Machine-learning estimates (not first-principles results)

ML-r²SCAN+rVV10 run on rhombohedral CdCl2(0001)/rhombohedral ZrCl2(0001) junction, coincidence cell 2 (remark: this method failed a lab check) finished: work of separation = 0.19 J/m²
ML-r²SCAN+rVV10 run on cubic InAs(100)/hexagonal ZnO(0001)B junction (remark: this method failed a lab check) finished: work of separation = 2.23 J/m²
ML-r²SCAN+rVV10 run on hexagonal InGaO3(0001)/trigonal ZrS2(0001) junction (remark: this method failed a lab check) finished: work of separation = 0.28 J/m²
ML-r²SCAN+rVV10 run on enargite-type Cu3PSe4(110)/cubic ZnS(110) junction (remark: this method failed a lab check) finished: work of separation = 0.41 J/m²
ML-r²SCAN+rVV10 run on P63/mmc Zr3Al3C5(0001) on Pm-3n Nb3Sn(100) (remark: this method failed a lab check) finished: work of separation = 3.07 J/m²
ML-r²SCAN+rVV10 run on orthorhombic LaFeO3(110)/α-Cr2O3(01-12) junction (remark: this method failed a lab check) finished: work of separation = 1.87 J/m²
ML-r²SCAN+rVV10 run on body-centered tetragonal In(101)/perovskite Ti3AlN(100) junction (remark: this method failed a lab check) finished: work of separation = 2.07 J/m²
ML-r²SCAN+rVV10 run on rhombohedral LiPb(01-12)/monoclinic TaAs2(10-1) junction, coincidence cell 2 (remark: this method failed a lab check) finished: work of separation = 1.18 J/m²
ML-r²SCAN+rVV10 run on orthorhombic Ti9Se2(010)/hexagonal Nb3Se4(10-10) junction (remark: this method failed a lab check) finished: work of separation = 1.84 J/m²
ML-r²SCAN+rVV10 run on Pnma NiGe(011) on Fdd2 PtF4(100), fit 3 (remark: this method failed a lab check) finished: work of separation = 2.35 J/m²
ML-r²SCAN+rVV10 run on orthorhombic Y3Ge5(001)/hexagonal Ru(10-10) junction, coincidence cell 3 (remark: this method failed a lab check) finished: work of separation = 3.99 J/m²
ML-r²SCAN+rVV10 run on I4/mmm TiH2(101) on P42/mnm TiO2(100) (remark: this method failed a lab check) finished: work of separation = 1.37 J/m²
ML-r²SCAN+rVV10 run on tetragonal CuAl2(211)/fcc Cu(100) junction, coincidence cell 4 (remark: this method failed a lab check) finished: work of separation = 3.13 J/m²
ML-r²SCAN+rVV10 run on cubic SrPd2(111)/cubic ZnS(110) junction (remark: this method failed a lab check) finished: work of separation = 1.32 J/m²
ML-r²SCAN+rVV10 run on I4/mcm Fe2B(001) on R-3c Al2O3(01-12) (remark: this method failed a lab check) finished: work of separation = 1.83 J/m²
ML-r²SCAN+rVV10 run on cubic AlAs(110)/cubic Rb2SnCl6(110) junction (remark: this method failed a lab check) finished: work of separation = 0.53 J/m²